Rough figures, taken from calculations and perturbed at random

hexagonal La2O3 (P-3m1), H atom at an interstitial site beside a La vacancy / approximate HSE06 / fixed-charge binding energy (q = -4) 0.1 eV
Si3N4 (P63/m), sulfur migration by the interstitial mechanism, β-phase, charge -2 / approximate r2SCAN / migration enthalpy (along [0 0 1]) 0.2 eV
MgO (Fm-3m), O vacancy in the first coordination shell of N substituting for O / approximate HSE06 (remark: N_O–v_O(+5) may not be converged) / defect-pair binding energy for N_O(+3) + v_O(+2) → N_O–v_O(+5) -1.44 eV
wurtzite GaN (P63mc), C_Ga-Si_Ga complex / approximate HSE06 / fixed-charge binding energy (q = +1) 0.12 eV
SnO2, interstitially diffusing Na, q = +1, rutile / approximate r2SCAN / migration barrier (along [0 0 1]) 0.28 eV
bixbyite Y2O3, nearest-neighbor pair of Zr on the Y site and Ge on the Y site / approximate HSE06 / pair binding energy at total charge +2 -0.04 eV
4H-SiC, complex of P substituting for C and a H_i interstitial / approximate HSE06 / CBM-referenced depth of ε(+2/0) 2.1 eV
baddeleyite-type HfO2, S_O substitution / approximate HSE06 / ε(+4/+2) referenced to the valence band edge 2.23 eV
Ga2O3 (C2/m), Ge_int [+4], β-phase / approximate r2SCAN (remark: In r2SCAN a form with the displaced host atom further from the guest, or the host further rearranged, lies up to 0.1 eV below the lowest compact form) / long-range migration barrier (along [0 0 1]) 0.52 eV
monoclinic ZrO2 (P21/c), Hf-on-Zr substitution as a nearest neighbour of Cl occupying one O site / approximate HSE06 (remark: Cl_O–Hf_Zr(+3) has rearranged away from the named sites; the host may rearrange around Cl_O–Hf_Zr(+3); the host may rearrange around Cl_O(+3)) / stabilization energy of the pair in Cl_O(+3) + Hf_Zr(0) → Cl_O–Hf_Zr(+3) 0.08 eV
HfZrO4 (Pc), Ga on Hf's site next to a vacancy of O, an ordered alloy / approximate HSE06 / -2/-3 charge-state transition energy above the VBM 5.53 eV
zinc-blende BAs, vacancy on the As sublattice and a single Be atom replacing B on neighbouring sites / approximate HSE06 (remark: Be_B–v_As(-1) can rearrange into a lower defect; Be_B–v_As can rearrange into a lower defect; v_As(-1) can rearrange into a lower defect) / binding energy (positive if they attract) (Fermi level at the conduction band's bottom) 0.53 eV
silicon, single Ga atom replacing Si next to one Sn atom in place of a host Si atom / approximate HSE06 / binding energy (positive if they attract) (Ga_Si(-1) + Sn_Si(0) → Ga_Si–Sn_Si(-1)) -0.02 eV
diamond, S_C-C_i complex / approximate HSE06 (remark: the host may rearrange around S_C–C_i(0)) / (+1/0) level measured from the valence band maximum 0.67 eV
α-Al2O3, Y in place of one Al atom paired with the Al vacancy / approximate HSE06 (remark: Y_Al–v_Al can rearrange into a lower defect) / transition level for 0/-1 relative to the VBM 1.35 eV
bixbyite Sc2O3, Ti on interstitial sites [+2], unpaired electrons: 2 / approximate HSE06 / migration barrier (in all three dimensions) 2.22 eV
InGaZnO4 (P2/m), Li at a site normally held by Zn paired with F at a site normally held by O at nearest-neighbour distance, an ordered alloy / approximate HSE06 / association energy for F_O(+1) + Li_Zn(0) → F_O–Li_Zn(+1) 0.3 eV
cubic GaAs, Ga on As's site next to Sn on Ga's site / approximate HSE06 (remark: Ga_As–Sn_Ga(+1) can rearrange into a lower defect) / binding energy (positive if they attract) (Ga_As(0) + Sn_Ga(+1) → Ga_As–Sn_Ga(+1)) 0.45 eV
BN, Ag on interstitial sites in the +1 charge state, zinc-blende / approximate r2SCAN / migration barrier (in all three dimensions) 1.78 eV
bixbyite In2O3 (Ia-3), nearest-neighbour configuration of the Zn-on-In substitution and a single Mo atom replacing In / approximate HSE06 (remark: the host may rearrange around Zn_In(+1)) / binding energy when E_F lies at the host's own trapped hole's level 0.35 eV
alpha-quartz SiO2 (P3221), Al substituting for Si with the Mg-on-Si substitution as its nearest neighbour / approximate HSE06 (remark: the host may rearrange around Al_Si–Mg_Si(0); the host may rearrange around Mg_Si(0)) / binding energy of the neutral pair 1.54 eV